Estimates, from a fitted model

For each compound: ML-estimated band-gap energy [electronvolts]; ML-estimated melting temperature T_m [kelvins]; ML-estimated Debye temperature [K]; ML-estimated highest Raman-active frequency [wavenumbers]; ML-estimated heat conductivity [W m⁻¹ K⁻¹]
Sr3V2Se9 1.09 1168 183 325 0.76
C2/m La10Tb0.1Er8.9S27 2.27 1937 276 332 1.4
PSiSe 1.89 965 226 567 5.2
cesium sodium iron hydride Cs8Na3Fe3H20 2.43 706 197 1367 1.0
Mg5B3ClO9 6.28 1734 646 1434 4.0
orthorhombic Rb3NaNb4P2O17 (Ama2) 3.69 1353 402 1146 1.2
CsSm2Ag3Se5 1.72 1309 192 203 0.51
BiP3.2V0.8HO12 2.84 985 379 1770 1.9
calcium terbium iridium oxide Ca2TbIrO6 0.53 2004 432 702 2.7
AgBr4H6O5 2.18 376 179 2499 1.0
KGdGeSe4 2.32 1181 178 291 1.0
Ho2Au5F15.75Cl5.25 2.77 577 158 624 1.1
SbTeRu0.9Fe0.1 0.37 1423 329 282 4.5
NaBTe2O6 4.03 968 293 1066 1.6
orthorhombic Si2Os (Pnnm) 0.96 1927 508 519 18
Ag3Sb0.63As0.37S4 1.48 906 184 393 0.37